* amorphous tantalum silicon titanium oxynitride (Si/(Ta+Si+Ti) = 0.35, Ti/(Ta+Si+Ti) = 0.06, N/(N+O) = 0.05): ML-r2SCAN meta-GGA (remark: a learned potential made the glass) estimated electronic gap counting tail states 3.20 eV
* glassy S-As-Sb (35 at.% As and 14 at.% Sb, balance S): ML-HSE06 hybrid DFT (remark: a learned potential made the glass) estimated electronic gap not counting tail states 2.34 eV
* amorphous Mg71Si29 oxide: ML-HSE06 hybrid DFT (remark: a learned potential made the glass) estimated electronic gap counting tail states 5.01 eV
* a-Al$_{0.49}$Si$_{0.48}$Ta$_{0.03}$O$_{1.77}$: ML-HSE06 hybrid DFT (remark: a learned potential made the glass) estimated electronic gap counting tail states 5.59 eV
* amorphous silicon tantalum oxynitride (Ta/(Si+Ta) = 0.25, N/(N+O) = 0.12): ML-r2SCAN meta-GGA (remark: a learned potential made the glass) estimated electronic gap counting tail states 2.89 eV
* a-Mg$_{0.41}$Al$_{0.3}$Sc$_{0.29}$O$_{1.3}$: ML-r2SCAN meta-GGA (remark: a learned potential made the glass) estimated electronic gap counting tail states 3.90 eV
* a-Se$_{0.62}$Si$_{0.2}$Te$_{0.18}$: ML-r2SCAN+D3 (remark: a learned potential made the glass) estimated electronic gap not counting tail states 1.59 eV
* a-Se$_{0.48}$Ge$_{0.22}$S$_{0.2}$Ga$_{0.05}$Si$_{0.05}$: ML-r2SCAN+D3 (remark: a learned potential made the glass) estimated electronic gap not counting tail states 1.83 eV